# Predictions of a model fitted to DFT for materials that may not exist

ML-r2SCAN run on body-centered cubic tantalum, Se at infinite dilution finished: enthalpy of dissolution of the solute from its elemental form = 0.08 eV
ML-r2SCAN run on BaPbTeO6 (P312, #149), (0001) surface plane finished: surface energy per unit area = 0.75 J/m2
ML-r²SCAN+rVV10 with HSE06 band edges run on tetragonal barium tritelluride (001)/hexagonal zinc sulfide (10-10) [4H polytype] heterojunction finished: valence band lineup (BaTe3 measured from ZnS) = 0.36 eV
ML-r²SCAN+U run on HgNiO2 (R-3m, #166), neutral vacant oxygen site, O-rich finished: formation enthalpy = 2.18 eV